Output of a DFT surrogate for real and hypothetical materials:

formula	space group	case	theory	remark	result
stack with a mixed oxide of tin (75%) and boron (25%) between amorphous SiO2 and amorphous HfO2	-	-	ML-r²SCAN	a learned potential made the glass; this method failed a lab check; the HfO2 is largely crystalline	Vt shift -0.041 V
ordered MgTe0.2S0.8	No. 160	T/K = 300	ML-r2SCAN+rVV10	-	lattice thermal conductivity without isotope scattering 12.4 W m⁻¹ K⁻¹
Rb2Te3	No. 62	oxygen incorporated on the tellurium sublattice	ML-r2SCAN+rVV10 with HSE06 band edges	further charges may be stable	(1+/0) donor level above the valence band 0.26 eV
Ca3Hf4Co4Na3Sb7	No. 146	-	ML-r²SCAN	-	electronic dielectric permittivity εel (r2SCAN meta-GGA) 15.9
Ba2Mg5Ga12	No. 166	-	ML-r²SCAN	-	ΔHf -0.23 eV atom⁻¹
KLiYNbO5	No. 129	T/K = 300	ML-r²SCAN	-	lattice thermal conductivity without isotope scattering 3.20 W m⁻¹ K⁻¹
Al2GeSiTe6	R3	-	ML-HSE06	-	estimated energy gap 1.38 eV
YSe contact on AlGaN2(000-1)	-	-	ML-r²SCAN	-	interfacial energy per unit area (γ_int) 0.56 J/m^2
N2AsO	No. 166	-	ML-r²SCAN	-	estimated energy gap 0.00 eV
ordered K0.5Rb0.5H2	No. 62	-	ML-r²SCAN	-	total (electronic + ionic) dielectric constant 7.1
melt-quenched amorphous Co66B26Si8	-	-	ML-r²SCAN	a learned potential made the glass	formation energy per atom (E_form) -0.05 eV atom⁻¹
Ag2MgGeS4	No. 82	antimony incorporated on the germanium sublattice	ML-HSE06	further charges may be stable	(0/1-) acceptor level above the valence band 1.82 eV
Hf2Th2Ir2PbO12 (11-20)	No. 160	-	ML-r²SCAN	-	surface formation energy 1.41 J/m^2
SrHfO3/SrZr0.25Ti0.75O3 on LSAT(001)	-	-	an ML model of a dielectric-dependent hybrid + spin-orbit coupling	this method failed a lab check	conduction-band edge of the second layer above that of the first layer -2.18 eV
ZnP2N4 (100)	No. 82	-	ML-r²SCAN	-	surface formation energy 2.31 J/m^2
YIr contact on ZnO(0001)	-	-	ML-r²SCAN	-	interfacial energy per unit area (γ_int) -2.34 J/m^2
NdAgPt2	No. 63	-	ML-r²SCAN	-	ΔHf -0.79 eV atom⁻¹
glassy 22Nb2O5–37.3SiO2–29.3GeO2–11.3Ta2O5 (mol%)	-	-	ML-r²SCAN	a learned potential made the glass	zero-frequency dielectric constant 10.1
BaMn2P2	No. 139	-	ML-r²SCAN	-	effective mass (holes) 1.06 m0
Ba3MnRu2O9	No. 164	-	ML-r2SCAN+U	-	modulus of rigidity (G) 78 GPa
Ti3Sb contact on Si(001)	-	-	ML-r²SCAN	-	interfacial energy per unit area (γ_int) 0.22 J/m^2
ZrNi9In2	No. 166	one indium and one zirconium atom with their lattice sites swapped, charge: 0	ML-r²SCAN	-	energy required to interchange two atoms on nearby lattice sites 0.46 eV
BaCaFeF7	No. 13	-	ML-r2SCAN+U	without LO-TO splitting	highest phonon wavenumber at q = 0 (without LO–TO splitting) 560 cm⁻¹
Fm-3m ThN(100) on Fd-3m ZrW2(111)	-	-	ML-r2SCAN+rVV10	this method failed a lab check	work of separation per unit area 3.70 J/m^2
Ag with Zr in solid solution (850 K)	-	-	ML-r²SCAN	-	grain boundary segregation free energy -0.13 eV
K6Co2O5 (110)	No. 136	from the bulk band edges	ML-HSE06	-	E_vac − E_VBM 2.96 eV
Sr2Ga2Se5	No. 33	-	ML-r²SCAN	-	bulk elastic modulus 34.9 GPa
tungsten	-	dilute-limit Ca incorporation	ML-r²SCAN	-	heat of solution ΔH_sol from the pure element 3.91 eV
BiTaO5	No. 9	-	ML-r²SCAN	-	estimated energy gap 1.28 eV
Sr3RhTi2O9	No. 164	-	ML-r²SCAN	-	modulus of rigidity (G) 106 GPa
BGaP2	No. 115	-	ML-r²SCAN	-	clamped-ion dielectric permittivity ε(∞) 9.9
Ca2SiO4	Fddd	-	ML-HSE06	-	clamped-ion dielectric permittivity ε(∞) 2.80